At the ML-r2SCAN+U+rVV10 level, CuCl₄ (C2/c, monoclinic) shows a Weiss temperature θW of -8 K.
According to ML-r2SCAN+U, Cr₄As₃PO₁₆ (P6₃/mmc, hexagonal) has an average phonon frequency of 453 cm^-1.